Approximate values from a learned model for real and hypothetical materials

InPd6Si in I-42m, tetragonal / ML-r2SCAN / heat of formation -0.5 eV/atom